Rough figures, taken from calculations and perturbed at random.

The work of separation for RuAl(110) on Nb-ended NbB2(0001) (aluminium diboride structure), according to approximate r²SCAN+rVV10, is 5.3 J/m2.
Turning to Im-3m W(110) on I4/mmm ZrH2(101), the approximate r²SCAN+rVV10 work of separation amounts to 3.74 J/m2.
The table lists the approximate r²SCAN+rVV10 work of separation for R-3m MgCN2(01-12) on F-43m ZnTe(100) as 0.5 J/m2.
What does approximate r²SCAN+rVV10 give for the work of separation of TiH₂(112) grown on PbS(100) (remark: this method failed a lab check: work of separation)? about 1.10 J/m2.
Q: What is the approximate r²SCAN+rVV10 work of separation for CuBr(100) grown on ZnCr₂O₄(100)? A: about 1.16 J/m2.
The approximate r²SCAN+rVV10 number for the work of separation of P6/mmm SrAg5(0001) on Fm-3m Ag(111) is about 2.13 J/m2.
Question: For TiSe₂(0001) grown on TaSi₂(0001), what is the work of separation in approximate r²SCAN+rVV10? Answer: 1.27 J/m2.
Based on approximate r²SCAN+rVV10, the work of separation for TiSi(001) grown on Bi₂GeTe₄(0001) (remark: this method failed a lab check: work of separation) is estimated at about 0.60 J/m2.
For P-4m2 AlInP2(112) [zincblende (110)] on Fd-3m MgAl2O4(110), the work of separation at the approximate r²SCAN+rVV10 level of theory is 0.96 J/m2.
